# Output of a DFT surrogate (not calculations)

[ML-r²SCAN+U] CoCu₆O₄ [#52]: estimated least direct gap = 1.13 eV
[ML-r2SCAN] Ho3NTe3 [C2/c] (remark: 4f levels left out): estimated least direct gap = 1.16 eV
[ML-r²SCAN+rVV10] Sr₃Al₆Br₈Cl₁₆ [#142]: estimated least direct gap = 5.06 eV
[ML-r2SCAN] Cs₆Mo₂O₉ [#15]: estimated least direct gap = 3.91 eV
[ML-r²SCAN+U+rVV10] NiSn₂O₅ [#11]: estimated least direct gap = 1.63 eV
[ML-HSE06] Sr₂MnSbO₆ [#87]: estimated least direct gap = 2.52 eV
[ML-HSE06] HgSn2Br6 [C2/m]: estimated least direct gap = 2.82 eV
[ML-HSE06] AgInTeS [#160]: estimated least direct gap = 0.51 eV